Machine-learning estimates, not calculations

tungstenite (tungsten disulfide) (P63/mmc, No. 194), Si_W-C_S pair / estimated HSE06 / complex binding energy for C_S× + Si_W× -> (C_S-Si_W)× (positive = bound) 0.51 eV
monoclinic hafnium oxide, Cu_i-O_Hf pair / surrogate HSE06 / complex binding energy for O_Hf′ + Cu_i• -> (O_Hf-Cu_i)× (positive = bound) 2 eV
low quartz (silica), Li_i-C_O pair / ML-HSE06 / complex binding energy for C_O× + Li_i• -> (C_O-Li_i)• (positive = bound) -0.04 eV
wurtzite gallium nitride (P63mc, No. 186), S_N-La_Ga pair / ML-predicted HSE06 / complex binding energy for Fermi level at the conduction band minimum (positive = bound) -0.11 eV
4H-silicon carbide (P63mc, No. 186), Sb_C-F_C pair / ML-predicted HSE06 / complex binding energy for Fermi level at the conduction band minimum (positive = bound) 2.09 eV
rutile GeO2 (P42/mnm), vacancy of Ge next to interstitial Be / ML-HSE06 / complex binding energy for v_Ge× + Be_i•• -> (v_Ge-Be_i)•• (positive = bound) 1.99 eV
monoclinic ordered Hf0.5Zr0.5O2 (Pc, No. 7), Ga_Zr-F_O pair, modeled as an ordered alloy / ML-estimated HSE06 / complex binding energy for F_O• + Ga_Zr× -> (F_O-Ga_Zr)• (positive = bound) 0.26 eV
Cu2O (Pn-3m), C on O's site next to N on O's site / ML-estimated HSE06 / complex binding energy for neutral pair from neutral constituents (positive = bound) 0.79 eV
zinc-blende ZnS (F-43m, No. 216), Sn_Zn-Ga_Zn pair / surrogate HSE06 / complex binding energy for neutral pair from neutral constituents (positive = bound) 0.31 eV
bixbyite In2O3 (Ia-3), Sr on In's site next to Ti on In's site / estimated HSE06 / complex binding energy for Sr_In× + Ti_In• -> (Sr_In-Ti_In)• (positive = bound) 0.42 eV
diamond cubic silicon, Pd_Si-C_Si pair / ML-HSE06 / complex binding energy for C_Si× + Pd_Si′ -> (C_Si-Pd_Si)′ (positive = bound) 0.52 eV
zinc-blende indium phosphide (F-43m, No. 216), Cd_In-As_In pair / estimated HSE06 / complex binding energy for As_In× + Cd_In′ -> (As_In-Cd_In)′ (positive = bound) 0.1 eV
wurtzite AlN (P63mc), O on N's site next to Se on N's site / surrogate HSE06 / complex binding energy for Fermi level at the conduction band minimum (positive = bound) 1.01 eV
corundum (alumina), Na_i-Ta_Al pair / ML-HSE06 / complex binding energy for Ta_Al′′ + Na_i′ -> (Ta_Al-Na_i)′′′ (positive = bound) 1.71 eV
zinc-blende AlAs (F-43m), interstitial Fe next to interstitial O / estimated HSE06 / complex binding energy for Fe_i•• + O_i× -> (Fe_i-O_i)•• (positive = bound) 0.41 eV
zinc-blende gallium arsenide, Zr_Ga-C_As pair / ML-predicted HSE06 / complex binding energy for neutral pair from neutral constituents (positive = bound) 1.84 eV